Properties predicted by machine learning for known or invented materials (not calculations)

ML-r2SCAN+rVV10 gives the (010) surface plane of Ca5Sn2P6 (Pbam) (from the bulk band edges) an ionization potential of 2.52 eV. ML-r2SCAN+rVV10 predicts that orthorhombic YGe(010) on top of tetragonal CaZnF4(001) (remark: this method failed a lab check) has a work of separation of 1.54 J/m². ML-r2SCAN+rVV10 gives a single Ba ↔ Eu site swap in EuBaF6 (P2/c) (charge: 0) an energy to exchange two nearby atoms of 1.81 eV. ML-DFT-r2SCAN predicts that the (11-21) surface of Tl2Ni3PtS6 (P-3m1) (from the bulk band edges) has an ionization potential of 5.34 eV. ML-r2SCAN+rVV10 predicts that the (110) surface of Zn3Sn3P4 (I-4m2) has a surface energy of 0.77 J/m². ML-DFT-r2SCAN predicts that Cr2ZrRh4Sb (P4/mmm) has a formation energy of -0.50 eV per atom. ML-DFT-r2SCAN predicts that NbCu3Bi2O7 (P21/c) has a hole mass of 4.3 m_e. ML-DFT-r2SCAN predicts that the (10-10) surface plane of Ag3Au (P63/mmc) has a work function of 4.48 eV. ML-DFT-r2SCAN gives the (110) surface plane of KTlRe2O8 (P-1) an ionization potential of 6.87 eV. ML-DFT-HSE06 predicts that the (001) surface of Mn2V2O7 (P-1) (from the bulk band edges) has an ionization potential of 6.68 eV. ML-r2SCAN+rVV10 gives Pb(100)/ML InSe a unrelaxed work of separation of 0.30 J/m². ML-r2SCAN with HSE06 band edges gives F substituting for O (F_O) in CuVO3 (R-3) (in the growth that favours it most) (remark: further charges may be stable) a formation energy with Fermi level in mid gap of 0.58 eV.